These calculated values have been blurred a little, so none is exact.

Within approximate r2SCAN (VASP, relaxed, k points: 4), the ΔSBH for electrons for P for Si in plane 3 (site 3, with 4 Si as neighbours) at a contact of amorphous Co0.50Si0.50 on Si, sample 2 comes to -0.42 eV.
For P63/mmc Ti2AlC(0001)/Pnma CaZrO3(100) (remark: this method failed a lab check: work of separation), the approximate r2SCAN+rVV10 work of separation is about 2.53 J m⁻².
Property: binding energy for S_O× + Sr_Hf′′ -> (S_O–Sr_Hf)′′ (energy cost of separating the pair); system: the sulfur-strontium pair (S_O–Sr_Hf) in monoclinic HfO2 (P21/c, #14); approximate PBE0 value: about 0.7 eV.
For the VBO (GeI2 relative to LaOBr) for 1L-LaOBr/1L-GeI2 (remark: this method failed a lab check: barrier for holes), the approximate r2SCAN+rVV10 with HSE06 band edges value is 0.91 eV.
For B_i diffusion in GaSb (q = +1), approximate HSE06 gives the 3D migration barrier as 0.85 eV.
